{"compound": "hexagonal YB2(11-20) on top of calcium ferrite-type SrIn2O4(100)", "method": "ML-r2SCAN+rVV10 with HSE06 band edges", "remark": "this method failed a lab check", "hole barrier [eV]": 3.63}
{"compound": "hexagonal YSi2(10-11) on top of tetragonal AgLaOS(001)", "method": "ML-r2SCAN+rVV10 with HSE06 band edges", "remark": "this method failed a lab check", "hole barrier [eV]": 1.00}
{"compound": "rhombohedral Bi4Se3(0001) on top of scheelite-type CaZnF4(112)", "method": "ML-r2SCAN+rVV10 with HSE06 band edges", "remark": "this method failed a lab check", "hole barrier [eV]": 5.81}
{"compound": "cubic YSb(100) on top of cubic CaS(100)", "method": "ML-r2SCAN+rVV10 with HSE06 band edges", "remark": "this method failed a lab check", "hole barrier [eV]": 2.14}
{"compound": "cubic LaSb(100) on top of monoclinic LuTaO4(11-1)", "method": "ML-r2SCAN+rVV10 with HSE06 band edges", "remark": "this method failed a lab check", "hole barrier [eV]": 4.57}
{"compound": "cubic RuAl(110) on top of tetragonal Bi2O2Te(101)", "method": "ML-r2SCAN+rVV10 with HSE06 band edges", "remark": "this method failed a lab check", "hole barrier [eV]": 0.69}
{"compound": "CuAu-I-type MnPt(001) on top of cubic AlP(100)", "method": "ML-r2SCAN+rVV10 with HSE06 band edges", "remark": "this method failed a lab check", "hole barrier [eV]": 1.32}
{"compound": "Cmcm NiB(010) on F-43m AlAs(110), fit 2", "method": "ML-r2SCAN+rVV10 with HSE06 band edges", "remark": "this method failed a lab check", "hole barrier [eV]": 1.05}
{"compound": "body-centered cubic Ta(110) on top of trigonal InSiTe3(0001)", "method": "ML-r2SCAN+rVV10 with HSE06 band edges", "remark": "this method failed a lab check", "hole barrier [eV]": 0.64}
{"compound": "tetragonal FePt(001) on top of tetragonal GeO2(100)", "method": "ML-r2SCAN+rVV10 with HSE06 band edges", "remark": "this method failed a lab check", "hole barrier [eV]": 3.60}
{"compound": "TaN(10-10) [P-62m] on top of monoclinic SrSiO3(10-1)", "method": "ML-r2SCAN+rVV10 with HSE06 band edges", "remark": "this method failed a lab check", "hole barrier [eV]": 5.05}
{"compound": "L12 NbRh3(110) on top of monoclinic Y2Si2O7(110)", "method": "ML-r2SCAN+rVV10 with HSE06 band edges", "remark": "this method failed a lab check", "hole barrier [eV]": 4.52}
{"compound": "P63/mmc MnBi(10-10) on F-43m ZnSe(100)", "method": "ML-r2SCAN+rVV10 with HSE06 band edges", "remark": "this method failed a lab check", "hole barrier [eV]": 1.22}
{"compound": "tetragonal Fe2B(101) on top of zircon GdVO4(100)", "method": "ML-r2SCAN+rVV10 with HSE06 band edges", "remark": "this method failed a lab check; 4f levels left out", "hole barrier [eV]": 3.86}
{"compound": "L12-ordered CuAu3(100) on top of cubic BaF2(110), coincidence cell 2", "method": "ML-r2SCAN+rVV10 with HSE06 band edges", "remark": "this method failed a lab check", "hole barrier [eV]": 5.22}
{"compound": "tetragonal CoPt(101) on top of rhombohedral MoS2(0001)", "method": "ML-r2SCAN+rVV10 with HSE06 band edges", "remark": "this method failed a lab check", "hole barrier [eV]": 0.81}